| formula | symmetry | case | functional | remark | result |
|---|---|---|---|---|---|
| a-SiO2/a-HfO2 interface with Ba–In oxide interlayer (cation ratio 75:25) | - | - | ML-DFT (r2SCAN) | a learned potential made the glass; this method failed a lab check; the HfO2 is largely crystalline | threshold voltage shift ΔVth -1.15 V |
| tetragonal W2MoAl8 | P-4 | - | ML-DFT (r2SCAN) | - | heat of formation -0.2 eV/atom |
| a-SiO2/a-HfO2 interface with Sn–Ca oxide interlayer (cation ratio 75:25) | - | - | ML-DFT (r2SCAN) | a learned potential made the glass; this method failed a lab check; the HfO2 is largely crystalline | threshold voltage shift ΔVth -0.25 V |
| AgCuZnSiTe4 | I-4 | Zn on Cu's site | ML-hybrid DFT (HSE06) | further charges may be stable | trap level Et − Ev (+1/0) 1.0 eV |
| ZnGeF6 | Fm-3m | - | ML-DFT (r2SCAN) | - | low-frequency dielectric constant 5.8 |
| hexagonal ScB2(11-20)/cubic PbSe(110) | - | - | ML-r2SCAN+rVV10 | this method failed a lab check | work per unit area to separate the interface into two free surfaces 1.7 J/m2 |
| triclinic AgIr(IO3)4 | P-1 | - | ML-r2SCAN+rVV10 | - | electron effective mass m* 4 m0 |
| In0.4375Al0.375Ga0.1875As/GaAs1−xSbx (x = 0.5) interface, pseudomorphic on InP(001) | - | - | ML-HSE06 + SOC | this method failed a lab check | Ev(first layer) - Ev(second layer) -0.6 eV |
| triclinic Ta3Be7InGeN12 | P1 | - | ML-DFT (r2SCAN) | - | ion-clamped dielectric constant (r²SCAN) 6.1 |
| triclinic Cr2Am(P2O7)2 | P-1 | - | ML-r2SCAN+U | - | hole effective mass mp* 23 m0 |
| Tl5CeSe4 | C2/m | (112) surface | ML-r2SCAN+rVV10 | - | surface energy per unit area 0.3 J/m2 |
| Fe(110) on LiF(001) (rock salt structure) | - | - | ML-r2SCAN+rVV10 | this method failed a lab check | reversible work per unit area to separate the interface into two free surfaces 0.4 J/m2 |
| tetragonal Y4Zr4Co4Si4Au | P-42m | - | ML-DFT (r2SCAN) | - | bare plasma frequency ωpl 1.9 eV |
| cubic Cd4Al6O12Se | I-43m | - | ML-hybrid DFT (HSE06) | - | high-frequency relative permittivity 3.0 |
| monoclinic RhO2 | C2/c | - | ML-hybrid DFT (HSE06) | - | high-frequency relative permittivity 12 |
| film of trigonal Ag2F(01-11) on tetragonal FeF2(001) | - | - | ML-r2SCAN+rVV10 with HSE06 band edges | this method failed a lab check | ΦBn 2.3 eV |
| hexagonal LiO(0001)/hexagonal MoS2(0001) | - | - | ML-r2SCAN+rVV10 | this method failed a lab check | work per unit area to separate the interface into two free surfaces 0.4 J/m2 |
| orthorhombic K2PtS2(001)/TiO2(100) [P42/mnm], lattice match 3 | - | - | ML-r2SCAN+rVV10 | this method failed a lab check | work per unit area to separate the interface into two free surfaces 0.5 J/m2 |
| tetragonal YTaCo2 | P4/mmm | - | ML-DFT (r2SCAN) | - | αV/3 at 300 K 8 ppm/°C |
| KZr2Ni2Bi3 | P-3m1 | (10-13) surface | ML-BEEF-vdW, on RPBE's structures | - | C adsorption energy (BEEF-vdW) 2.7 eV |
| monoclinic AgMnTeO6 | C2 | (001) face | ML-r2SCAN+U | - | surface energy per unit area 0.6 J/m2 |
| In0.25Al0.75As0.4375P0.5625/Ge interface, pseudomorphic on GaAs(001) | - | - | ML-HSE06 + SOC | this method failed a lab check | Ec(second layer) - Ec(first layer) 0.0 eV |
| triclinic Co2Mn3O9 | P-1 | (100) face | ML-r2SCAN+U+rVV10 | - | surface energy per unit area 1.4 J/m2 |
| In0.375Al0.4375Ga0.1875As0.5625Sb0.4375/Al0.375Ga0.625As0.8125Sb0.1875 interface, pseudomorphic on GaSb(001) | - | - | ML-HSE06 + SOC | this method failed a lab check | Ev(first layer) - Ev(second layer) -0.1 eV |
| monoclinic Zn2Ni3O8 | C2/m | - | ML-hybrid DFT (HSE06) | - | estimated E_gap 2.2 eV |
| rhombohedral Y4NiIr2 | R-3m | - | ML-DFT (r2SCAN) | - | electron-phonon resistivity at 300 K 18 μΩ cm |
| melt-quenched amorphous Co-Fe-Nb-P (23 at.% Fe, 16 at.% Nb and 10 at.% P, balance Co) | - | - | ML-DFT (r2SCAN) | a learned potential made the glass | formation energy per atom -0.1 eV/atom |
| glassy SiTaON (33 at.% Si, 1.4 at.% Ta, 57.7 at.% O and 7.9 at.% N) | - | - | ML-hybrid DFT (HSE06) | a learned potential made the glass | estimated energy gap including band tails 4.4 eV |
| Ta in Au at 600 K | - | - | ML-DFT (r2SCAN) | - | intergranular segregation free energy -0.2 eV |
| Al(110)–single-layer α-In2Se3 (tetrahedral In down) interface | - | - | ML-r2SCAN+rVV10 | - | unrelaxed interfacial cleavage energy 0.7 J/m2 |
| Ba0.5Pb0.5Sn0.75Ti0.25O3/KTaO3 on Ba0.5Pb0.5SnO3(001) | - | - | an ML model of a dielectric-dependent hybrid + SOC | this method failed a lab check | Ev(first layer) - Ev(second layer) 0.1 eV |
| AlZnCuPd | P213 | - | ML-DFT (r2SCAN) | - | bare plasma frequency ωpl 5.6 eV |